Values estimated by a neural network for known or invented materials

With ML-HSE06+SOC, we obtain for InP/In<sub>0.875</sub>Ga<sub>0.125</sub>As<sub>0.625</sub>P<sub>0.375</sub> on a (110) InP substrate (remark: this method failed a lab check) a conduction band step from InP to In<sub>0.875</sub>Ga<sub>0.125</sub>As<sub>0.625</sub>P<sub>0.375</sub> of -0.24 eV.

Calculations on AlAs/AlSb on a (001) GaSb substrate with ML-HSE06+SOC (remark: this method failed a lab check) yield a conduction band step from AlAs to AlSb of 0.68 eV.

With ML-HSE06+SOC, we obtain for Al<sub>0.5625</sub>Ga<sub>0.4375</sub>P/Si<sub>0.6875</sub>Ge<sub>0.3125</sub> on a (001) GaAs substrate (remark: this method failed a lab check) a conduction band step from Al<sub>0.5625</sub>Ga<sub>0.4375</sub>P to Si<sub>0.6875</sub>Ge<sub>0.3125</sub> of -0.19 eV.

Calculations on Al<sub>0.875</sub>Ga<sub>0.125</sub>As<sub>0.3125</sub>Sb<sub>0.6875</sub>/In<sub>0.625</sub>Ga<sub>0.375</sub>As<sub>0.125</sub>P<sub>0.875</sub> on a (001) InP substrate with ML-HSE06+SOC (remark: this method failed a lab check) yield a conduction band step from Al<sub>0.875</sub>Ga<sub>0.125</sub>As<sub>0.3125</sub>Sb<sub>0.6875</sub> to In<sub>0.625</sub>Ga<sub>0.375</sub>As<sub>0.125</sub>P<sub>0.875</sub> of -0.58 eV.

With ML-HSE06+SOC, we obtain for In<sub>0.3125</sub>Ga<sub>0.6875</sub>As<sub>0.8125</sub>P<sub>0.1875</sub>/In<sub>0.9375</sub>Al<sub>0.0625</sub>P on a (001) InP substrate (remark: this method failed a lab check) a conduction band step from In<sub>0.3125</sub>Ga<sub>0.6875</sub>As<sub>0.8125</sub>P<sub>0.1875</sub> to In<sub>0.9375</sub>Al<sub>0.0625</sub>P of 0.27 eV.

Calculations on In<sub>0.5</sub>Ga<sub>0.5</sub>P/In<sub>0.4375</sub>Ga<sub>0.5625</sub>As<sub>0.1875</sub>P<sub>0.8125</sub> on a (110) Ge substrate with ML-HSE06+SOC (remark: this method failed a lab check) yield a conduction band step from In<sub>0.5</sub>Ga<sub>0.5</sub>P to In<sub>0.4375</sub>Ga<sub>0.5625</sub>As<sub>0.1875</sub>P<sub>0.8125</sub> of -0.07 eV.

Calculations on Ag<sub>0.9375</sub>Sn<sub>0.0625</sub>/In<sub>0.125</sub>Al<sub>0.25</sub>Ga<sub>0.625</sub>As on a (001) Si<sub>0.75</sub>Ge<sub>0.25</sub> substrate with ML-HSE06+SOC (remark: this method failed a lab check) yield a conduction band step from Ag<sub>0.9375</sub>Sn<sub>0.0625</sub> to In<sub>0.125</sub>Al<sub>0.25</sub>Ga<sub>0.625</sub>As of 0.37 eV.

Calculations on Zn<sub>0.75</sub>Cd<sub>0.25</sub>Te/Al<sub>0.375</sub>Ga<sub>0.625</sub>As<sub>0.625</sub>Sb<sub>0.375</sub> on a (110) InAs substrate with ML-HSE06+SOC (remark: this method failed a lab check) yield a conduction band step from Zn<sub>0.75</sub>Cd<sub>0.25</sub>Te to Al<sub>0.375</sub>Ga<sub>0.625</sub>As<sub>0.625</sub>Sb<sub>0.375</sub> of -0.80 eV.